Surrogate-model predictions

AgI(110) covered by ThNi₂(10-10) by estimated r²SCAN+rVV10 (remark: this method failed a lab check: work of separation) -> work of interfacial separation 1.67 J/m2
Ni₃Ge(100) covered by YCu₅(10-10) by estimated r²SCAN+rVV10 -> work of interfacial separation 4 J/m2
PdCoO₂(01-15) covered by Ti₃Al(10-10) by estimated r²SCAN+rVV10 -> work of interfacial separation 5.23 J/m2
Ta₃N₅(001) covered by VNi₃(101) by estimated r²SCAN+rVV10 (remark: this method failed a lab check: work of separation) -> work of interfacial separation 3.64 J/m2
YH₂(111) covered by PrCd(111) by estimated r²SCAN+rVV10 -> work of interfacial separation 1.24 J/m2
SrTa₂O₆(001) covered by TiRe(110) by estimated r²SCAN+rVV10 (remark: this method failed a lab check: work of separation) -> work of interfacial separation 2.07 J/m2
V₂O₅(001) covered by CuAu(101) by estimated r²SCAN+rVV10 (remark: this method failed a lab check: work of separation) -> work of interfacial separation 0.72 J/m2
P63/mmc Ti(10-11) on Pnma SnS(100) by estimated r²SCAN+rVV10 (remark: this method failed a lab check: work of separation) -> work of interfacial separation 2.7 J/m2
Na₄OI₂(001) covered by PbS(100) by estimated r²SCAN+rVV10 -> work of interfacial separation 0.24 J/m2
Fm-3m Ca(110) on P212121 BaGeO3(001) by estimated r²SCAN+rVV10 (remark: this method failed a lab check: work of separation) -> work of interfacial separation 1.02 J/m2
SrMg₂As₂(0001) covered by bcc W(111) by estimated r²SCAN+rVV10 (remark: this method failed a lab check: work of separation) -> work of interfacial separation 2.87 J/m2
Ba₂ZnO₃(001) covered by AgAuF₄(100) by estimated r²SCAN+rVV10 -> work of interfacial separation 1.05 J/m2
P43212 Y2Ge2O7(001) on I4/mmm CaO2(001) by estimated r²SCAN+rVV10 -> work of interfacial separation 1.05 J/m2
Imm2 Cu2SnTe3(010) on P-3m1 Sb2Te(0001) by estimated r²SCAN+rVV10 -> work of interfacial separation 0.26 J/m2
Li₃N(10-10) covered by La₂O₂S(0001) by estimated r²SCAN+rVV10 -> work of interfacial separation 0.98 J/m2
hexagonal NbN(10-11) covered by Ag(100) by estimated r²SCAN+rVV10 -> work of interfacial separation 2.49 J/m2